Values estimated by a neural network:

Formula  Space group  Method  Reflectance (dip in reflectance) [%]
Ta₃V₄Sn₂  P3̄m1  ML-DFT (r2SCAN)  50.1